{"formula": "monoclinic MnNiAs4", "sg": "P2/m", "xc": "ML-DFT-r2SCAN", "wavelength at the reflectance minimum [nm]": 564}
{"formula": "cubic NbCr4O", "sg": "F-43m", "xc": "ML-DFT-r2SCAN", "wavelength at the reflectance minimum [nm]": 458}